Surrogate-model predictions

formula	system	functional	result
low quartz (SiO2)	complex of substitutional Be on the Si site and substitutional F on the O site at nearest-neighbour separation	ML-predicted HSE06	complex binding energy for total charge 0 2.94 eV
monoclinic HfO2	Lu_Hf-N_O complex	ML-estimated HSE06	binding energy (positive if they attract) (Fermi level at the conduction band's bottom) -0.42 eV